Output of a DFT surrogate for known or invented materials (not simulated directly).

ML-HSE06 run on HgB2SnAs4 (I-42m) finished: formation energy = 0.1 eV/atom
ML-r²SCAN+U+rVV10 run on TlAgIrI6 (C2) finished: formation energy = -0.3 eV/atom
ML-r2SCAN run on Y5CuSe4 (No. 12) finished: formation energy = -1.7 eV/atom
ML-r2SCAN run on Sc3TaRe4C8 (No. 10) finished: formation energy = -0.4 eV/atom